Formula & Theory & Predicted first layer's gap [eV] \\
\hline
GaAs$_{0.8125}$P$_{0.1875}$/Al$_{0.6875}$Ga$_{0.3125}$As$_{0.1875}$P$_{0.8125}$ heterojunction, pseudomorphic on GaAs(110) & ML-HSE06 + spin-orbit coupling & 1.42 \\
In$_{0.8125}$Ga$_{0.1875}$As/Al$_{0.0625}$Ga$_{0.9375}$As$_{0.75}$Sb$_{0.25}$ heterojunction, pseudomorphic on InAs(001) & ML-HSE06 + spin-orbit coupling & 0.284 \\
Hg$_{0.5625}$Zn$_{0.4375}$S/In$_{0.375}$Al$_{0.625}$P heterojunction, pseudomorphic on InP(001) & ML-HSE06 + spin-orbit coupling & 1.12 \\
In0.5625Al0.4375P/In0.3125Al0.375Ga0.3125As on Ge(110) & ML-HSE06 + spin-orbit coupling & 2.06 \\
In$_{0.75}$Ga$_{0.25}$As/In$_{0.5}$Al$_{0.1875}$Ga$_{0.3125}$As$_{0.5}$Sb$_{0.5}$ heterojunction, pseudomorphic on CdSe$_{0.375}$Te$_{0.625}$(110) & ML-HSE06 + spin-orbit coupling & 0.095 \\
In$_{0.1875}$Ga$_{0.8125}$N/AlN heterojunction, pseudomorphic on AlN(0001) & ML-HSE06 + spin-orbit coupling & 2.35 \\
Cd0.6875Mg0.3125Se/CdS0.625Te0.375 on AlP0.3125Sb0.6875(001) & ML-HSE06 + spin-orbit coupling & 1.93 \\
In0.0625Al0.5Ga0.4375N/In0.0625Ga0.9375N on GaN(0001) & ML-HSE06 + spin-orbit coupling & 3.89 \\
Zn$_{0.125}$Cd$_{0.875}$S/GaSb heterojunction, pseudomorphic on InP(001) & ML-HSE06 + spin-orbit coupling & 2.09 \\
GaSb/In$_{0.25}$Al$_{0.4375}$Ga$_{0.3125}$Sb heterojunction, pseudomorphic on InAs(001) & ML-HSE06 + spin-orbit coupling & 0.60 \\
In0.75Al0.25P/InAs0.1875P0.8125 on AlAs0.6875P0.3125(001) & ML-HSE06 + spin-orbit coupling & 1.97 \\
InP/In$_{0.125}$Al$_{0.6875}$Ga$_{0.1875}$As$_{0.875}$P$_{0.125}$ heterojunction, pseudomorphic on InP(001) & ML-HSE06 + spin-orbit coupling & 1.39 \\
Al$_{0.6875}$Ga$_{0.3125}$Sb/GaAs$_{0.1875}$Sb$_{0.8125}$ heterojunction, pseudomorphic on In$_{0.875}$Al$_{0.125}$As(001) & ML-HSE06 + spin-orbit coupling & 1.23 \\
In$_{0.25}$Ga$_{0.75}$As/In$_{0.0625}$Al$_{0.9375}$As heterojunction, pseudomorphic on ZnSe$_{0.9375}$Te$_{0.0625}$(110) & ML-HSE06 + spin-orbit coupling & 0.97 \\
Hg$_{0.125}$Zn$_{0.875}$Se/GaAs$_{0.25}$P$_{0.75}$ heterojunction, pseudomorphic on Zn$_{0.5}$Cd$_{0.5}$Se(001) & ML-HSE06 + spin-orbit coupling & 1.63 \\
ZnSe/AlAs$_{0.125}$P$_{0.875}$ heterojunction, pseudomorphic on AlP(001) & ML-HSE06 + spin-orbit coupling & 2.28 \\
In$_{0.5625}$Ga$_{0.4375}$As/AlAs$_{0.8125}$Sb$_{0.1875}$ heterojunction, pseudomorphic on InP(001) & ML-HSE06 + spin-orbit coupling & 0.60 \\
In0.1875Ga0.8125As0.0625Sb0.9375/In0.5Al0.5Sb on In0.875Al0.125As(001) & ML-HSE06 + spin-orbit coupling & 0.431 \\
In0.125Al0.875As0.375P0.625/In0.125Al0.625Ga0.25As0.375P0.625 on GaAs(110) & ML-HSE06 + spin-orbit coupling & 2.04 \\
GaSb/In0.25Al0.75As on InP(110) & ML-HSE06 + spin-orbit coupling & 0.502 \\
Zn$_{0.375}$Cd$_{0.625}$Se/Al$_{0.0625}$Ga$_{0.9375}$As$_{0.75}$Sb$_{0.25}$ heterojunction, pseudomorphic on InP(110) & ML-HSE06 + spin-orbit coupling & 1.61 \\
Cd$_{0.5625}$Mg$_{0.4375}$S$_{0.375}$Se$_{0.625}$/Si heterojunction, pseudomorphic on GaAs(001) & ML-HSE06 + spin-orbit coupling & 2.25 \\
ZnTe/In0.25Al0.75As0.1875Sb0.8125 on GaSb(001) & ML-HSE06 + spin-orbit coupling & 1.92 \\
InSb/In$_{0.875}$Ga$_{0.125}$As heterojunction, pseudomorphic on In$_{0.5}$Ga$_{0.5}$Sb(001) & ML-HSE06 + spin-orbit coupling & 0.121 \\
In0.375Al0.125Ga0.5As0.8125P0.1875/GaAs0.3125Sb0.6875 on InP(001) & ML-HSE06 + spin-orbit coupling & 0.97 \\
Al0.5Ga0.5Sb/Al0.1875Ga0.8125Sb on GaSb(110) & ML-HSE06 + spin-orbit coupling & 1.15 \\
CdS$_{0.125}$Se$_{0.875}$/Zn$_{0.8125}$Cd$_{0.1875}$Te heterojunction, pseudomorphic on Zn$_{0.5}$Cd$_{0.5}$Te(001) & ML-HSE06 + spin-orbit coupling & 1.24 \\
MgS$_{0.5625}$Se$_{0.4375}$/In$_{0.3125}$Ga$_{0.6875}$Sb heterojunction, pseudomorphic on GaSb(001) & ML-HSE06 + spin-orbit coupling & 3.25 \\
In0.1875Ga0.8125As/Zn0.5625Cd0.4375S0.9375Te0.0625 on GaAs(001) & ML-HSE06 + spin-orbit coupling & 1.04 \\
GaAs$_{0.6875}$Sb$_{0.3125}$/GaAs$_{0.125}$P$_{0.875}$ heterojunction, pseudomorphic on GaAs(001) & ML-HSE06 + spin-orbit coupling & 0.90 \\
In$_{0.125}$Al$_{0.125}$Ga$_{0.75}$As$_{0.375}$Sb$_{0.625}$/GaAs$_{0.625}$P$_{0.375}$ heterojunction, pseudomorphic on GaSb(001) & ML-HSE06 + spin-orbit coupling & 0.457 \\
Al0.6875Ga0.3125As/GaAs on InP(001) & ML-HSE06 + spin-orbit coupling & 1.57 \\